Surrogate-model predictions

wurtzite AlN [P6₃mc, hexagonal], Ga_Al–Fe_Al center by surrogate HSE06 hybrid DFT → association energy (Fermi energy at the valence band edge, positive means attraction) 0 eV
monoclinic HfO₂ [P2₁/c, monoclinic], Kᵢ–Kᵢ center by ML-HSE06 hybrid DFT → association energy (Kᵢ[+] + Kᵢ[+] ⇌ (Kᵢ-Kᵢ)[2+], positive means attraction) -0.12 eV
diamond cubic Si, Se_Si–Sb_Si center by ML-HSE06 hybrid DFT → association energy (Sb_Si[+] + Se_Si[+] ⇌ (Sb_Si-Se_Si)[2+], positive means attraction) -0.23 eV
anatase O₂Ti, V_O–Ca_Ti center by ML-predicted HSE06 hybrid DFT → association energy (Ca_Ti[0] + V_O[2+] ⇌ (Ca_Ti-V_O)[2+], positive means attraction) 0.2 eV
4H-SiC [P63mc], Ge on C's site next to Si on C's site by ML-HSE06 hybrid DFT → association energy (Ge_C[0] + Si_C[0] ⇌ (Ge_C-Si_C)[0], positive means attraction) -0.14 eV
rhombohedral perovskite AlLaO₃, vanadium interstitial defect adjacent to a Mg-for-Al substitution by surrogate HSE06 hybrid DFT → association energy (Mg_Al[−] + vanadiumᵢ[0] ⇌ (Mg_Al-vanadiumᵢ)[−], positive means attraction) 0.3 eV
monoclinic Ga₂O₃, Te_O–S_O center by surrogate HSE06 hybrid DFT → association energy (S_O[0] + Te_O[2+] ⇌ (S_O-Te_O)[2+], positive means attraction) 0.87 eV
monoclinic O₂Zr, Feᵢ–Ca_Zr center by ML-HSE06 hybrid DFT → association energy (Ca_Zr[2−] + Feᵢ[2+] ⇌ (Ca_Zr-Feᵢ)[0], positive means attraction) 1.32 eV